These calculated values have been blurred a little, so none is exact

rhombohedral LaAlO₃, magnesium–hydrogen defect pair (Mg_Al–Hᵢ) by approximate HSE06 => Eb (> 0 is attractive) for EF at the VBM 0.49 eV
polar orthorhombic HfO₂ (Pca2₁), silicon–tantalum defect pair (SiHf–TaHf) by approximate HSE06 (remark: the host may rearrange around Si_Hf–Ta_Hf(+3)) => Eb (> 0 is attractive) for Fermi level at the host's own trapped hole's level 0.28 eV
wurtzite GaN (P63mc), P on N's site next to Si on Ga's site by approximate HSE06 => Eb (> 0 is attractive) for EF at midgap 0.03 eV
m-ZrO₂, strontium–vacancy defect pair (SrZr–VO) by approximate HSE06 => Eb (> 0 is attractive) for EF at midgap 1.92 eV
InGaZnO₄ (P2/m), lithium–nitrogen defect pair (LiZn–NO), ordered alloy phase by approximate HSE06 => Eb (> 0 is attractive) for (Li_Zn-N_O) (q = -2) from Li_Zn (q = -1) + N_O (q = -1) -1.01 eV
wurtzite ZnO (P63mc), Cu on Zn's site next to Li on Zn's site by approximate HSE06 (remark: Li_Zn probably holds its hole too weakly here) => Eb (> 0 is attractive) for (Cu_Zn-Li_Zn) (q = -1) from Cu_Zn (q = 0) + Li_Zn (q = -1) 0.44 eV
AlN, oxygen–nitrogen defect pair (O_N–Nᵢ) by approximate HSE06 (remark: O_N–N_i(+2) is lower with its parts further apart; the host may rearrange around O_N–N_i(+2)) => Eb (> 0 is attractive) for (O_N-Nᵢ) (q = +2) from O_N (q = +1) + Nᵢ (q = +1) -1.34 eV
InP, silicon–tin defect pair (SiIn–SnIn) by approximate HSE06 => Eb (> 0 is attractive) for neutral defects -0.24 eV
beta-Ga2O3 (C2/m), Fe on Ga's site next to Hf on Ga's site by approximate HSE06 => Eb (> 0 is attractive) for neutral defects 1.12 eV
ordered Hf₀.₅Zr₀.₅O₂ (Pc), lanthanum–tungsten defect pair (LaZr–WHf), ordered alloy phase by approximate HSE06 => Eb (> 0 is attractive) for (La_Zr-W_Hf) (q = 0) from La_Zr (q = -1) + W_Hf (q = +1) 0.44 eV
α-Al₂O₃ (R3̄c), chlorine–magnesium defect pair (ClO–MgAl) by approximate HSE06 (remark: the host may rearrange around Cl_O(-1)) => Eb (> 0 is attractive) for EF at the CBM 0.48 eV
beta-Si₃N₄, titanium–vacancy defect pair (TiSi–VN) by approximate HSE06 => Eb (> 0 is attractive) for (Ti_Si-V_N) (q = -2) from Ti_Si (q = -1) + V_N (q = -1) 1.85 eV
quartz (SiO₂) (P3₂21), hafnium–zirconium defect pair (HfSi–ZrSi) by approximate HSE06 => Eb (> 0 is attractive) for neutral defects -0.32 eV
diamond-cubic Ge (Fd-3m), B on Ge's site next to Bi on Ge's site by approximate HSE06 => Eb (> 0 is attractive) for EF at midgap 0.26 eV
A-type La₂O₃, germanium–nitrogen defect pair (GeLa–NO) by approximate HSE06 (remark: Ge_La–N_O(+6) may not be converged; the host may rearrange around N_O(+5); N_O(+5) may not be converged) => Eb (> 0 is attractive) for (Ge_La-N_O) (q = +6) from Ge_La (q = +1) + N_O (q = +5) 0.71 eV
ZrSiO4 (I41/amd), F on O's site next to a vacancy of Zr by approximate HSE06 (remark: v_Zr(-4) may not be converged) => Eb (> 0 is attractive) for (F_O-V_Zr) (q = -3) from F_O (q = +1) + V_Zr (q = -4) 2.36 eV